Co₂Ho₂CO₇ (P4̄2₁m, #113) is described by an ML-estimated band gap of 3.04 eV.

TlTe₀.₅Se₀.₅ is described by an ML-estimated band gap of 0.50 eV.

Hg₄ZnNd₁.₄Sm₀.₆Te₈ is described by an ML-estimated band gap of 0.72 eV.

Al₀.₇₉Ga₀.₂₁As₀.₅₆Sb₀.₄₄ is described by an ML-estimated band gap of 1.37 eV.

Mo₂Rb₂Se₂O₁₁ is described by an ML-estimated band gap of 3.05 eV.

OsBr₄ is described by an ML-estimated band gap of 1.75 eV.

Cu₂ZnSn₀.₈Si₀.₂S₄ is described by an ML-estimated band gap of 1.95 eV.

Ba6Sm3MnIn3Te16 is described by an ML-estimated band gap of 1.13 eV.

Bi3NiGaSe7 is described by an ML-estimated band gap of 1.48 eV.

CdRb₃H₅ is described by an ML-estimated band gap of 3.80 eV.

FeCs₅As₅Br₆O₁₃ (P4/nmm, #129) is described by an ML-estimated band gap of 2.63 eV.

Zn₀.₉Sr₀.₁PrCuSe₃ (Pnma, #62) is described by an ML-estimated band gap of 0.90 eV.

Ag₃DyK₂Te₄ is described by an ML-estimated band gap of 1.59 eV.

WSm₃Br₃O₆ is described by an ML-estimated band gap of 2.85 eV.

Li₁.₉₈Ag₀.₀₂In₂SiS₆ is described by an ML-estimated band gap of 3.89 eV.

CeAgP2S6 is described by an ML-estimated band gap of 2.30 eV.